ML estimates for known or invented materials (not simulated directly).

We ran ML-DFT-HSE06 on triclinic Sr<sub>7</sub>Mn<sub>2</sub>Cu<sub>3</sub>Ag<sub>3</sub>P<sub>8</sub> (P-1) and found that its estimated band gap is 0.2 eV. When Fr2TiIn2F12 (Cm) is calculated with ML-DFT-r2SCAN, the mean electron effective mass is 25 electron masses. When an In<sub>0.8125</sub>Al<sub>0.1875</sub>As<sub>0.6875</sub>P<sub>0.3125</sub>/Mg<sub>0.6875</sub>Hg<sub>0.3125</sub>Se heterostructure, pseudomorphic on InP(110) is calculated with ML-HSE06 with spin–orbit coupling (remark: this method failed a lab check), the electron barrier from the first layer into the second is 0.0 eV. When Cmcm CrB(010) on R3m GeTe(11-20) is calculated with ML-r2SCAN+rVV10 (remark: this method failed a lab check), the work of separation is 2.9 J/m².